1. La3Ga4Co2Rh3 in C2: ML-r²SCAN shear modulus G 34.2 GPa
2. MgAlB4 in Immm: ML-r²SCAN plasma frequency 6.76 eV
3. Y4ZnN3 in P63/mmc, (10-13) surface: ML-r²SCAN workfunction 2.77 eV
4. double-layer SiTe: ML-r2SCAN+rVV10 (remark: this method failed a lab check) energy per unit area required to separate the layers 0.300 J/m2
5. amorphous Se-Sb-Ge-S (21 at.% Sb, 13 at.% Ge and 6 at.% S, balance Se): ML-r2SCAN+D3 (remark: a learned potential made the glass) predicted band gap excluding tail states 1.74 eV
6. NaCa2Si3O8(OH) in P-1, Au_O: ML-HSE06 (remark: further charges may be stable) trap level E_t − E_v (0/-) 4.21 eV
7. Zr12Cu2Te2MoP6 in P3m1: ML-r²SCAN incompressibility 138 GPa
8. Hf2Si3 in Pmmn, (110) surface: ML-r2SCAN+rVV10 specific surface energy 1.98 J/m2
9. CoP3O9 in Cc: ML-r²SCAN (remark: without LO-TO splitting) highest Γ-point phonon frequency 1292 cm⁻¹
10. Al2V3InSn2Ru8 in P3m1, (10-10) surface: ML-r2SCAN+rVV10 specific surface energy 2.66 J/m2
11. amorphous Pd50Y45P5: ML-r²SCAN (remark: a learned potential made the glass) formation energy -0.83 eV atom⁻¹
12. Y4(C4H10Ru)F12·H2O in P1: ML-HSE06 predicted bandgap 3.94 eV
13. Y3Ir2PtIn2Sn in Amm2: ML-r²SCAN plasma frequency 3.45 eV
14. β-(Al0.75Ga0.25)2O3/β-AlGaO3 heterojunction on a (001) β-Al0.5Ga1.5O3 substrate: an ML model of a dielectric-dependent hybrid with spin–orbit coupling (remark: this method failed a lab check) conduction band step from β-Al1.5Ga0.5O3 to β-AlGaO3 -0.39 eV
15. KTaO3 (KTO) in Fd-3m: ML-r²SCAN high-frequency dielectric constant ε_∞ (r2SCAN) 4.34
16. Ba2Ra4ThSn2O12 in P2_1, Ra vacancy migration, ion charge: 2, path: the easiest: ML-r2SCAN on a learned potential's paths migration energy 1.79 eV